Surrogate-model predictions

ZnTe (F-43m), zinc vacancy next to a K_i interstitial; ML-HSE06; binding energy (Fermi level at the valence band's top): 0.42 eV
Sc2O3, Y on Sc moving with a neighbouring V_Sc carrying total charge -3, bixbyite; estimated r2SCAN; long-range migration barrier: 2.76 eV
wurtzite GaN (P63mc), Y on the Ga site next to an extra, interstitial Be atom; surrogate HSE06; charge-conserving binding energy for Y_Ga(0) + Be_i(+2) → Y_Ga–Be_i(+2): 0.37 eV
cubic BAs (F-43m), iodine replacing an arsenic atom paired with yttrium substituting for boron; estimated HSE06; fixed-charge binding energy (q = 0): 0.37 eV
zircon-type ZrSiO4, nearest-neighbor pair of a Zn atom occupying a Si site and F replacing an O atom; estimated HSE06; E_B (neutral): 5.82 eV
MgO (Fm-3m), first-neighbour pair formed by B on the Mg sublattice and Sn at a site normally held by Mg; ML-predicted HSE06 (remark: shallow levels aren't counted); transition level below conduction band (0/-1): 0.55 eV
HfO2 (Pca21), Mn(i)(+2), polar orthorhombic; ML-predicted HSE06; migration barrier: 2.82 eV
hexagonal BN, As-on-N substitution as a nearest neighbour of the Zn-on-B substitution; ML-HSE06; association energy for As_N(0) + Zn_B(-1) → As_N–Zn_B(-1): 0.05 eV
baddeleyite (ZrO2), first-neighbour pair formed by an interstitial K atom and one Nb atom in place of a host Zr atom; ML-predicted HSE06 (remark: shallow levels aren't counted); energy of the +2/+1 transition below the conduction band bottom: 1.62 eV
rhombohedral LiTaO3, +3 state of I on O moving with a neighbouring V_O; surrogate r2SCAN; long-range migration barrier: 2.6 eV
wurtzite AlN, nearest-neighbor pair of Mg on the Al site and an In_Al substitution; estimated HSE06; binding energy (positive if they attract) (Fermi level at the conduction band's bottom): -0.05 eV
4H-SiC (P63mc), 1NN complex of one Pt atom in place of a host Si atom with Si on the C sublattice; ML-HSE06; binding energy when E_F lies at the valence band's top: 2.08 eV